compound & space group & functional & polaron mass for electrons [m_e] \\
\hline
Ba$_3$SrI$_6$Br$_2$ & P$\bar{3}$m1 & ML-r2SCAN & 1.52 \\
Ca6Bi12B9O38 & I-43m & ML-r2SCAN & 2.73 \\
Na$_2$ZrO$_3$ & C2/c & ML-r2SCAN & 2.24 \\
Li10B14Se25Cl2 & F23 & ML-r2SCAN & 1.24 \\
ErSeCl & Pmmn & ML-r2SCAN+rVV10 and r2SCAN & 1.08 \\
Cs$_4$CdSb$_2$Br$_{12}$ & R$\bar{3}$m & ML-r2SCAN+rVV10 and r2SCAN & 0.70 \\
Ba3Mg2Sn3S2O13 & P-4m2 & ML-r2SCAN & 1.70 \\
Ca$_2$AlPaO$_6$ & P2$_1$/c & ML-r2SCAN & 14.0 \\
LaNbO4 & Cmc21 & ML-r2SCAN & 6.0 \\
Cd3CaGe4O12 & Pm & ML-r2SCAN & 0.354 \\
Ho3Be12CuSnTe16Se3 & P21/m & ML-r2SCAN & 0.64 \\
Al$_2$(CN$_2$)$_3$ & C2/m & ML-r2SCAN & 1.53 \\
Ba2SiS4 & I4/mmm & ML-r2SCAN+rVV10 and r2SCAN & 0.73 \\
InBTeS6 & P-31c & ML-r2SCAN & 0.57 \\
Ag$_3$AuP$_7$ & P2$_1$/m & ML-r2SCAN & 0.357 \\
Lu$_2$Si$_2$O$_7$ & P1 & ML-r2SCAN & 0.73 \\
SmNbO$_4$ & I4$_1$/a & ML-r2SCAN & 7.2 \\
Bi$_2$TeSe$_2$ & R$\bar{3}$m & ML-r2SCAN+rVV10 and r2SCAN & 0.166 \\
Sr3Zn5Cd2O10 & P2/c & ML-r2SCAN & 0.390 \\
AgInV$_4$Se$_8$ & C2 & ML-r2SCAN & 1.40 \\
Ba$_5$Bi$_2$O$_2$ & P4/mmm & ML-r2SCAN+rVV10 and r2SCAN & 0.278 \\
Y2ZrSe5 & Pnma & ML-r2SCAN & 0.92 \\
PdTi$_2$O$_6$ & C2/c & ML-r2SCAN & 1.73 \\
Mg$_3$SnTe$_4$Se & Pnma & ML-r2SCAN & 0.62 \\